Task: estimate the ML-r2SCAN with HSE06 band edges result for the ZnO(000-1)/LaZn interface (remark: this method failed a lab check).
Answer: φBn -0.12 eV

Q: What does ML-r2SCAN with HSE06 band edges give for the InP(110)/TiIr interface (remark: this method failed a lab check)?
A: The φBn is 0.23 eV.

Task: estimate the ML-r2SCAN with HSE06 band edges result for the ZnS(001)/ErH2 interface (remark: this method failed a lab check; 4f levels left out).
Answer: φBn 0.65 eV

Q: What does ML-r2SCAN with HSE06 band edges give for NbN on AlP(001) (remark: this method failed a lab check)?
A: The φBn is 0.80 eV.

Q: What does ML-r2SCAN with HSE06 band edges give for the β-Ga2O3(100)/Y5Si3 interface (remark: this method failed a lab check)?
A: The φBn is 0.06 eV.

Task: estimate the ML-r2SCAN with HSE06 band edges result for the SiGe(110)/LaC2 interface (remark: this method failed a lab check).
Answer: φBn 0.65 eV

Q: What does ML-r2SCAN with HSE06 band edges give for the AlN(0001)/LuSi interface (remark: this method failed a lab check)?
A: The φBn is 2.17 eV.

Task: estimate the ML-r2SCAN with HSE06 band edges result for the GaSb(110)/VRh interface (remark: this method failed a lab check).
Answer: φBn 0.37 eV

Q: What does ML-r2SCAN with HSE06 band edges give for the ZnO(10-10)/Nb2Se3 interface (remark: this method failed a lab check)?
A: The φBn is 0.12 eV.

Task: estimate the ML-r2SCAN with HSE06 band edges result for the diamond(110)/PtSn4 interface (remark: this method failed a lab check).
Answer: φBn 4.19 eV

Task: estimate the ML-r2SCAN with HSE06 band edges result for the 4H-SiC(000-1)/Nb5Si3 interface (remark: this method failed a lab check).
Answer: φBn 1.45 eV

Q: What does ML-r2SCAN with HSE06 band edges give for the ZnO(10-10)/LaZn5 interface (remark: this method failed a lab check)?
A: The φBn is -0.36 eV.